ML estimates for real and hypothetical materials

ML-r2SCAN+rVV10 gives PbAu7TcSb7F48 in P-1 a m$_e$* of 10.3 m_e.
ML-r2SCANh gives ZnTaAsO$_6$ in P2/m a high-frequency dielectric constant ε$_∞$ of 4.31.
ML-r2SCAN+rVV10 with HSE06 band edges predicts that a Sm-site vacancy in Sm$_3$BeCrS$_7$ (samarium beryllium chromium sulfide) in P6$_3$ (at the chemical potential limit most favorable to the defect) (remark: further charges may be stable) has a formation energy (E$_F$ = E$_g$/2) of 1.82 eV.
ML-HSE06 with spin-orbit coupling where it matters, averaged at 300 K, over all directions gives Gd$_3$VO$_7$ (gadolinium vanadium oxide) in Cmcm (carriers: both) an average effective mass of holes with the HSE06 hybrid functional of 1.67 m_e.